Machine-learning estimates, not calculations

With ML-HSE, we obtain for the (In_Hf + C_Hf) complex in m-hafnium dioxide a binding energy Eb for C_Hf[+1] + In_Hf[−1] ⇌ (C_Hf-In_Hf)[0] (positive means attraction) of 0.75 eV.